crystal	space group	case	method	remark	result
melt-quenched amorphous SiB0.933N0.289 (density 2.304 g/cm³)	-	-	ML-r2SCAN+rVV10	a learned potential made the glass	formation energy 0.04 eV per atom
melt-quenched amorphous silicon lanthanum aluminum oxide (Si0.66La0.19Al0.15O1.83)	-	-	ML-HSE06	a learned potential made the glass	predicted electronic band gap taking tail states into account 5.75 eV
chalcopyrite CaGeN2	-	nitrogen-on-germanium antisite (N_Ge)	ML-r2SCAN with HSE06 band edges	further charges may be stable	transition level ε(1+/0) measured from the VBM 1.89 eV
Ga2La2SrO7 (101) surface	I4/mmm	from the bulk band edges	ML-HSE06	-	VBM depth below vacuum 5.44 eV
Co2Si(101) (Pnma)/CuNbO3(110) (C2/m) interface	-	-	ML-r2SCAN+rVV10 with HSE06 band edges	this method failed a lab check	electron Schottky barrier 0.64 eV
melt-quenched amorphous silicon tantalum titanium oxide (Si0.7Ta0.21Ti0.09O2.105)	-	-	ML-HSE06	a learned potential made the glass	predicted electronic band gap taking tail states into account 5.10 eV
Ge5SeS4 (010) surface	P2_1/c	-	ML-RPBE	-	RPBE Ead(CO) -0.07 eV
BaSr4Ti8Sn3O24	Pmmm	-	ML-r2SCAN and HSE06	-	total (electronic + ionic) dielectric constant 103
Zr7Zn7GaBiAs14	Amm2	-	ML-r2SCAN+rVV10	-	bulk modulus B 98 GPa
Mn3Fe2O9	P-1	-	ML-r2SCAN+U	-	shear modulus 102 GPa
NaSrTeI	P4/nmm	neutral strontium vacancy (V_Sr), μ_Sr at the Sr-rich limit	ML-r²SCAN	-	formation enthalpy 6.11 eV
TiTl4Re4Si2Ru3	I4/mmm	-	ML-r²SCAN	-	E_form -0.10 eV per atom
Cs6C3Cl2	P2_1/c	-	ML-r²SCAN	-	isotope-pure κph at T = 300 K, averaged over directions (BTE, r2SCAN) 0.41 W m⁻¹ K⁻¹
junction between Zn0.75Mg0.25O and In0.0625Al0.3125Ga0.625N, coherently strained to (0001)-oriented GaN	-	-	ML-HSE06 + SOC	this method failed a lab check	Ec(In0.0625Al0.3125Ga0.625N) - Ec(Mg0.25Zn0.75O) 0.18 eV
amorphous As41Sb22Te28Se9	-	-	ML-r2SCAN+D3	a learned potential made the glass	predicted band gap excluding tail states 1.08 eV
Au2Tl2AlCa2Ba (111) surface	P4/nmm	-	ML-r²SCAN	-	WF 3.04 eV
VSrNaO4	Imma	-	ML-r²SCAN	-	shear modulus 32.7 GPa
melt-quenched amorphous Si33.7Zr5O28.8N32.5	-	-	ML-r2SCAN with HSE06's shift	a learned potential made the glass; this method failed a lab check	predicted Tauc optical gap 3.78 eV
Y2GeSi	Pmc2_1	interchange of one Y atom and one Si atom, charge: 0	ML-r²SCAN	-	formation energy of a close antisite pair 4.81 eV
RhTiP (0001) surface	P-62m	-	an ML model of the study of adsorption in HSE06+D4 (starting from r2SCAN's structures)	-	CO adsorption energy (HSE06+D4) -2.47 eV
amorphous SiO2–HfO2 dielectric stack incorporating a layer of V–P–O with cation fractions of 75% V and 25% P	-	-	ML-r²SCAN	a learned potential made the glass; this method failed a lab check; the HfO2 is largely crystalline	threshold-voltage change (ΔVTH) -0.303 V
Nb3Se4S2	P3m1	-	ML-r2SCAN+rVV10	-	predicted band gap Eg 0.00 eV
RhMnCuF4	P2_1/c	-	ML-r2SCAN+rVV10	-	shear modulus 17.1 GPa
Ba2ZrS4(101) (I4/mmm) covered by Ta(110) (Im-3m), coincidence cell 2	-	-	ML-r2SCAN+rVV10	this method failed a lab check	W_sep 1.92 J/m^2